Surrogate-model predictions

When Pm-3m YMg(110) on R-3m MgB9N(0001) is calculated with ML-predicted r2SCAN+rVV10 (remark: this method failed a lab check: work of separation), the work of separation is 2.04 J/m². We ran ML-predicted r2SCAN+rVV10 on I41/amd YSi2(001) on Pm-3m RbAu(100) (remark: this method failed a lab check: work of separation) and found that its work of separation is 1.51 J/m². We ran ML-predicted r2SCAN+rVV10 on a film of cubic Ir$_{3}$Ge$_{7}$(100) on tetragonal lanthanum oxychloride (001) (remark: this method failed a lab check: work of separation) and found that its work of separation is 0.45 J/m². We ran ML-predicted r2SCAN+rVV10 on Pm-3m TiRu(110) on Pnma TcP3(100) (remark: this method failed a lab check: work of separation) and found that its work of separation is 3.53 J/m².